Output of a DFT surrogate for known or invented materials (not first-principles results)

Compound, Symmetry, Functional, Interband ε2 (0.75 eV)
Y₃HfAl₈, R3m, ML-r2SCAN, 34.1
Mg₂Sn, P4̄3m, ML-r2SCAN, 0.62
Ca₂Cu₄Si₃P, P4mm, ML-r2SCAN, 19.2
Nb₃GaFe₈CuAu₈, P3m1, ML-r2SCAN, 58
In₄Ir₃Pt₃O₂, P1̄, ML-r2SCAN, 37.9
La3YRh2, Pmc21, ML-r2SCAN, 45.8
WNi₂Co, P4/mmm, ML-r2SCAN, 63
Zr3NiCo2Zn2In, Amm2, ML-r2SCAN, 43.7
Ti12Al2PdS24, C2/m, ML-r2SCAN, 15.2
Y₂TaFeTe₂S₅, P4̄m2, ML-r2SCAN+rVV10, 5.7
AlNbRh2, I4/mmm, ML-r2SCAN, 34.1
Mg₂CoSn₂, P2₁/m, ML-r2SCAN, 36.2
Mg14SnAs, P4/nbm, ML-r2SCAN, 94
CaMgPdIn, F4̄3m, ML-r2SCAN, 38.2
LiLa₄NiGe₆, I4̄m2, ML-r2SCAN, 33.5
Sr₃In₃Rh₉Si₂, P6̄2m, ML-r2SCAN, 44.5
Zn₃NiSn₆Ir₃Pd₆, P3̄m1, ML-r2SCAN, 41.7
MoSiYGa, F4̄3m, ML-r2SCAN, 39.2
La₁₆InRhO₄, Pm, ML-r2SCAN, 59
Sc2Ta7Ga3, Fmmm, ML-r2SCAN, 54
CaSe₄Rh₅, P4/mmm, ML-r2SCAN, 30.6
Ba₄SrTl₃O₆, Im3̄m, ML-r2SCAN, 3.34
NbIrIn₂, P1̄, ML-r2SCAN, 39.2
Y3AsS2, Immm, ML-r2SCAN, 3.29
Sc3As2Se, C2/m, ML-r2SCAN+rVV10, 2.03
BaHfSn₂, R3̄m, ML-r2SCAN, 18.6
YAgGe, P6̄m2, ML-r2SCAN, 10.8
Y₂Pd₄MgGa₃, P4̄m2, ML-r2SCAN, 53
PtRh2Te2, Ibam, ML-r2SCAN, 41.5
V2Sb, I4/mmm, ML-r2SCAN, 22.2
IrPtGe₂, P2₁/m, ML-r2SCAN, 9.1
YCu₉Al₄, I4/mcm, ML-r2SCAN, 72